These calculated values have been blurred a little, so none is exact

monoclinic HfO2 (space group P21/c), O monovacancy paired with the S_O substitutional defect at nearest-neighbour distance by approximate HSE06 (remark: S_O–v_O(+6) is lower with its parts further apart; S_O–v_O(+6) has rearranged away from the named sites; S_O–v_O(+6) may not be converged; the host may rearrange around S_O–v_O(+6); a level of S_O–v_O may be missing) => binding energy (positive if they attract) (S_O(+4) + v_O(+2) → S_O–v_O(+6)) -1 eV
bcc Mo, Al_Mo–V_Mo pair by approximate r2SCAN => migration energy (in all three dimensions) 1.37 eV
silicon, As on Si's site next to Pt on Si's site by approximate HSE06 => binding energy (positive if they attract) (As_Si(+1) + Pt_Si(-1) + e⁻ → As_Si–Pt_Si(-1)) 0.98 eV
GeO2, N interstitial [+1], rutile by approximate r2SCAN => migration barrier (in all three dimensions) 1.24 eV
orthorhombic Si2N2O, interstitial Cu [0], unpaired electrons: 1 by approximate HSE06 => migration barrier (along [0 0 1]) 0.16 eV
Hf0.5Zr0.5O2 in hafnia's polar orthorhombic form, with Hf and Zr in alternate (001) planes, nearest-neighbour pair of a single N atom replacing O and Mg at a site normally held by Hf by approximate HSE06 => complex binding energy for total charge -1 0.52 eV
LaAlO3 (space group R-3c), hafnium migration by the interstitial mechanism, rhombohedral, charge +2, unpaired electrons: 2 by approximate r2SCAN (remark: In HSE06 the form with 0 unpaired electrons is 0.05 eV lower, and its own barrier is 2.66 eV) => long-range migration barrier (in all three dimensions) 2.46 eV
cubic diamond (C), substitutional As on the C site and the C interstitial side by side by approximate HSE06 => transition level above valence band (+1/0) 1.06 eV
rutile (TiO2), Nb replacing a Ti atom next to the O vacancy by approximate HSE06 (remark: sensitive to the host's soft mode; Nb_Ti–v_O(+3) may not be converged) => energy gain upon Nb_Ti(+1) + v_O(+2) → Nb_Ti–v_O(+3) -0.3 eV
α-quartz SiO2, vacant Si site by approximate HSE06 (remark: the host may rearrange around v_Si(-2)) => 0/-2 level below the conduction band minimum 3.75 eV
β-Si3N4, Ti substituting for Si by approximate HSE06 => thermodynamic charge transition level (0/-1) from the valence band 3.51 eV
monoclinic ZrO2, Ca_Zr-Ga_Zr complex by approximate HSE06 (remark: the host may rearrange around Ca_Zr–Ga_Zr(+1); a lower state of Ca_Zr–Ga_Zr(+1) may be missing; the host may rearrange around Ca_Zr(0); the host may rearrange around Ga_Zr(+2)) => binding energy (positive if they attract) (Fermi level at the host's own trapped hole's level) 1.21 eV
wurtzite GaN, Si at a site normally held by Ga as a nearest neighbour of one N atom in an interstitial position by approximate HSE06 => defect-pair binding energy for Si_Ga(+1) + N_i(0) → Si_Ga–N_i(+1) 0.37 eV
hexagonal La2O3, vacant oxygen site beside an oxygen vacancy by approximate HSE06 => -1/-2 transition level relative to the CBM (downward) 0.62 eV
zircon, ZrSiO4, 1NN complex of F substituting for O with the O monovacancy by approximate HSE06 => -1/-2 thermodynamic level (from VBM) 5.97 eV
NiSi (space group Pnma), F interstitial, orthorhombic by approximate r2SCAN => energy barrier for diffusion (excluding formation) (along [0 1 0]) 0.49 eV
Al2O3 (space group R-3c), interstitial Ni with charge 0, corundum by approximate r2SCAN => diffusion barrier (in all three dimensions) 1.3 eV
In0.5Ga0.5As, with In and Ga in alternate (001) planes (the real alloy is mostly random), interstitial W atom [+2], unpaired electrons: 2 by approximate HSE06 (remark: The search reached its limit of time before it had tried every likely hop, so a lower path is likelier than usual; If the spin changes on the way, to 4 unpaired electrons, the barrier in HSE06 could be as low as 0.90 eV) => hopping barrier for long-range diffusion (within the (0 0 1) plane) 1.37 eV
MgO (space group Fm-3m), B_Mg-Sc_Mg pair by approximate HSE06 => Fermi-level-dependent binding energy at the valence band's top 0.09 eV
zinc-blende BAs, first-neighbour pair formed by a single Si atom replacing As and the As monovacancy by approximate HSE06 (remark: Si_As–v_As(-1) can rearrange into a lower defect; Si_As–v_As(-2) can rearrange into a lower defect) => -1/-2 level below the conduction band minimum 0.1 eV
wurtzite AlN (space group P63mc), complex of Mg at a site normally held by Al and Hf on the Al sublattice at nearest-neighbour separation by approximate HSE06 => binding energy (positive if they attract) (Hf_Al(0) + Mg_Al(-1) → Hf_Al–Mg_Al(-1)) 0.03 eV
zinc-blende GaSb, vacant Sb site beside a Be atom occupying a Ga site by approximate HSE06 (remark: v_Sb can rearrange into a lower defect) => stabilization energy of the pair in Be_Ga(-1) + v_Sb(+1) → Be_Ga–v_Sb(0) 0.1 eV
In2O3, F on the O site paired with a O vacancy carrying total charge +3, bixbyite by approximate r2SCAN (remark: The guest and the vacancy have formal charges of one sign, so they may repel, and be kept together only by the definition) => migration energy (in all three dimensions) 1.19 eV
SnO2, In_Sn–V_Sn pair [-5], rutile by approximate r2SCAN (remark: r2SCAN's barrier changed by -0.46 eV from the smaller supercell to the larger, so it may not be converged in the cell's size; The guest and the vacancy have formal charges of one sign, so they may repel, and be kept together only by the definition) => migration barrier (in all three dimensions) 1.76 eV